Wherever a method is named below, the value is a machine-learned estimate of what it would give, not a calculation or measurement. Some random noise has been added.

In this work, the relaxed separation work for TiN(001)/CoSi(110) (FeSi type) with H impurities at 7.4e14 cm⁻² between film and substrate (remark: this method has passed no lab check, and failed one on pairs that react) at the ML-r2SCAN+rVV10 level is 0.60 J m⁻².
Property: work of adhesion (energy per area to part the interface into relaxed surfaces, leaving the impurity where the energy is lower); system: TiAl(101) on Ta2C(01-12) (anti-CdI2 type) with N at a coverage of 0.62 ML between them (remark: this method has passed no lab check, and failed one on pairs that react); ML-r2SCAN+rVV10 value: 3.2 J m⁻².
The entry for the Mo(110)/CoSi(110) (FeSi type) junction incorporating 8.6 atoms/nm² of Cl (remark: not checked against measurements) records the ML-r²SCAN relaxed separation work (lower of the values for leaving the impurity on the film or on the substrate) as 0.2 J m⁻².
Property: interfacial work of separation (both surfaces relaxed, impurity retained by the one that binds it more strongly); system: the W(110)/RhSi(001) (FeSi type) boundary decorated with B at 12.6 atoms per nm² (remark: this method has passed no lab check, and failed one on pairs that react); ML-r2SCAN+rVV10 value: 2.71 J m⁻².
Question: For the Pt(001)/SrMoO4(112) (scheelite type) boundary decorated with a sheet density of 1.1e15 P atoms per cm² (remark: this method failed a lab check: a work of adhesion's change between two substrates), what is the work of separation after relaxation in ML-r2SCAN+rVV10? Answer: 0.4 J m⁻².
The ML-r2SCAN+rVV10 functional places the relaxed interfacial work of separation for Hf-terminated SrHfO3(010) (orthorhombic perovskite type) covered first with F at a coverage of 1/3 ML and then with Ni(111) (remark: this method failed a lab check: a work of adhesion's change between two substrates) at about 1.2 J m⁻².
ML-r²SCAN | the Ag(111)/OsO2(101) (rutile type) interface after the addition of O at a dose of 1.1e15 cm^-2 (remark: not checked against measurements) | relaxed work of separation | 1.4 J m⁻²
Our ML-r²SCAN estimate of the separation energy per unit area (after relaxation, impurity kept on the side that minimizes the energy) for the TiN(001)-on-C-terminated W2C(110) (ζ-Fe2N type) interface carrying a sheet density of 6.3e14 N atoms per cm² (remark: not checked against measurements) is 0.9 J m⁻².
Here the relaxed work of adhesion for the interface between Tl(0001) and MgB2(10-11) (aluminium diboride type) containing 12.4 atoms/nm² of S (remark: this method has passed no lab check, and failed one on pairs that react) is given by ML-r2SCAN+rVV10 as about 1.47 J m⁻².
The entry for the Cu(111)/HfO2(-111) (baddeleyite structure) junction incorporating an amount of F equivalent to 0.50 ML (remark: this method failed a lab check: a work of adhesion's change between two substrates) records the ML-r2SCAN+rVV10 relaxed separation work as 1.6 J m⁻².
What does ML-r²SCAN give for the interfacial work of separation (both surfaces relaxed, impurity retained by the one that binds it more strongly) of the Al(111)/HfC(110) (rock salt type) boundary decorated with C at an areal density of 6.6 nm^-2 (remark: not checked against measurements)? 2.4 J m⁻².
